Task: estimate the ML-r2SCAN+rVV10 result for ordered Mg0.75Zn0.25Se [P-43m].
Answer: direction-averaged coefficient of linear thermal expansion (CLTE) at 300 K 5.8 ppm/K

Task: estimate the ML-r2SCAN meta-GGA result for Zr3La4O12 [R-3].
Answer: direction-averaged coefficient of linear thermal expansion (CLTE) at 300 K 9.3 ppm/K

Task: estimate the ML-r2SCAN, quasi-harmonic to first order result for SrGe3P3 [Pmc21].
Answer: r2SCAN-calculated average linear thermal expansivity at T = 300 K 11.3 ppm/K

Task: estimate the ML-r2SCAN, quasi-harmonic to first order result for In4TaAl3 [P63/mmc].
Answer: r2SCAN-calculated average linear thermal expansivity at T = 300 K 15.1 ppm/K

Q: What does ML-r2SCAN, quasi-harmonic to first order give for S2GaC [P63/mmc]?
A: The r2SCAN-calculated average linear thermal expansivity at T = 300 K is 15.4 ppm/K.

Q: What does ML-r2SCAN+rVV10, quasi-harmonic to first order give for Rb3Ce3ThSe8 [R-3m]?
A: The r2SCAN-calculated average linear thermal expansivity at T = 300 K is 15.1 ppm/K.

Task: estimate the ML-r2SCAN, quasi-harmonic to first order result for ScNb4C4 [I4/m].
Answer: r2SCAN-calculated average linear thermal expansivity at T = 300 K 5.3 ppm/K

Q: What does ML-r2SCAN, quasi-harmonic to first order give for Hf6Sc24Ta4NbN32 [P6/mmm]?
A: The r2SCAN-calculated average linear thermal expansivity at T = 300 K is 6.9 ppm/K.